Sn₃PtO₈ in No. 127, at 300 K
functional: ML-r2SCAN+U+rVV10
isotopically pure lattice thermal conductivity: 33 W/(m K)